{"formula": "Bi0.79Pb0.14Si0.07O1.47 glass", "xc": "ML-r2SCAN with HSE06's shift", "remark": "a learned potential made the glass; this method failed a lab check", "predicted Tauc band gap [eV]": 3.05}
{"formula": "NbTe4(100) grown on Bi2S3(100)", "xc": "ML-r2SCAN+rVV10", "remark": "this method failed a lab check", "work of separation W_sep [J/m2]": 0.27}
{"formula": "Sr2LiCaTl2Cl9", "sg": "R3m, no. 160", "xc": "ML-rev-vdW-DF2", "heat of formation [eV per atom]": -2.11}
{"formula": "Ag(001) on BaWO4(001) (scheelite structure)", "xc": "ML-r2SCAN+rVV10", "remark": "this method failed a lab check", "work of separation W_sep [J/m2]": 0.49}